crystal	space group	case	functional	result
CrMoGe(210) slab	Pnma	-	ML-r²SCAN	adsorption energy of H2O by r2SCAN -0.79 eV
Hf2Ta3B4Mo2Pd5	P2/m	(301) surface	an ML model of the study of adsorption in HSE06+D4 (starting from r²SCAN's structures)	adsorption energy of CO by HSE06+D4 -2.49 eV
Mg2BiN(101) slab	Imma	-	ML-RPBE	adsorption energy of OH by RPBE -1.15 eV
Ga2CuNiAg2(02-21) slab	R-3m	-	ML-RPBE	adsorption energy of H by RPBE 0.04 eV
Mg19Sn16(01-1) slab	P1	-	ML-RPBE	adsorption energy of Cl by RPBE -1.69 eV
Pt6Cu5In	P2/m	(100) surface	ML-r²SCAN	adsorption energy of S by r2SCAN -1.67 eV
Sb3Te7	C2/c	(100) surface	an ML model of the study of adsorption in HSE06 (starting from r²SCAN's structures)	adsorption energy of H by HSE06 0.28 eV
YZn2O4(100) slab	C2/c	-	ML-r²SCAN	adsorption energy of H2O by r2SCAN -1.09 eV
Ti3AlP4(001) slab	Pmmm	-	ML-RPBE	adsorption energy of OH by RPBE -0.58 eV
Ba4MgO5	R-3m	(10-14) surface	ML-RPBE	adsorption energy of O by RPBE 1.62 eV
CrH2C4PO4(100) slab	Cmce	-	ML-RPBE	adsorption energy of N by RPBE 1.83 eV
Ga4O5(001) slab	P21	-	an ML model of the study of adsorption in HSE06+D4 (starting from r²SCAN's structures)	adsorption energy of F by HSE06+D4 0.10 eV